Approximate values from a learned model for real and hypothetical materials.

We ran ML-r2SCAN+rVV10 on PbSe2 [C2/m] and found that its modulus of elasticity in shear is 12 GPa.
We ran ML-r²SCAN on trigonal La3TiO [P-3m1, trigonal] and found that its modulus of elasticity in shear is 25 GPa.